Estimates from a network trained on simulations for materials that may not exist

Calculations on Zn2RhSc (space group I4/mmm) with ML-r²SCAN yield a plasma frequency of 4.67 eV.
Calculations on the Ba0.5Ca0.5TiO3–Ba0.5Sr0.5Ti0.25Ge0.75O3 heterointerface on a (001) NdGaO3 substrate with an ML model of a dielectric-dependent hybrid + spin-orbit coupling (remark: this method failed a lab check) yield an electron barrier from the first layer into the second of 0.33 eV.